# Surrogate-model predictions for known or invented materials

crystal & space group & functional & remark & result \\
\hline
B2 HoRh (100)/hexagonal ZnO (11$\bar{2}$0) stack & - & ML-r2SCAN+rVV10 with HSE06 band edges & this method failed a lab check; 4f levels left out & n-type Schottky barrier height -0.1 eV \\
Tl3Se4 & C222 & ML-r2SCAN+rVV10 & - & estimated E$_{gap}$ 0.0 eV \\
EuCaH4 & P21 & ML-r2SCAN meta-GGA & - & formation enthalpy -0.6 eV atom⁻¹ \\
Sn in the Rh matrix (T = 850 K) & - & ML-r2SCAN meta-GGA & - & free energy of grain boundary segregation -0.5 eV \\
AgAl$_{5}$Ti$_{2}$Ga$_{8}$O$_{24}$(010) surface & No. 33 & ML-r2SCAN meta-GGA & - & surface energy 1.4 J/m2 \\
CrSrF$_{5}$(100) surface & No. 19 & ML-r2SCAN+U & - & surface energy 0.6 J/m2 \\
amorphous SiO2/HfO2 with an oxide layer of 75% Sc and 25% Ge & - & ML-r2SCAN meta-GGA & a learned potential made the glass; this method failed a lab check; the HfO2 is largely crystalline & shift in threshold voltage -0.12 V \\
orthorhombic PtGe (101) with a tetragonal Ta$_{2}$Ni (110) overlayer & - & ML-r2SCAN+rVV10 & this method failed a lab check & W$_{sep}$ 4.5 J/m2 \\
niobium-cobalt-boron metallic glass (72 at.% Nb, 19 at.% Co and 9 at.% B) & - & ML-r2SCAN meta-GGA & a learned potential made the glass & dens. 8.2 g/cm³ \\
fcc Pd (111)/rhombohedral RbDyS$_{2}$ (0001) stack & - & ML-r2SCAN+rVV10 with HSE06 band edges & this method failed a lab check; 4f levels left out & n-type Schottky barrier height 3.0 eV \\
CaEr$_{2}$TaSiPt$_{2}$ & No. 38 & ML-r2SCAN meta-GGA & 4f levels left out & estimated E$_{gap}$ 0.0 eV \\
Rh (001) on HfSi$_{2}$ (111) (C49 structure) & - & ML-r2SCAN+rVV10 & this method failed a lab check & W$_{sep}$ 5.0 J/m2 \\